Estimates, from a fitted model

# ML-estimated index of refraction
MnI8N2F4 is 2.29
In2Ga2Fe2O9 is 2.14
TcC2I2ClO3 is 2.05
CsH4MnBr3 is 1.70
CaMgGeTe4 is 2.94
Nb2SO6 (P21/c) is 2.14
O2H8BaF6 is 1.38
Fe1.05Mn0.01Ge0.864Si0.096K6O6 is 1.68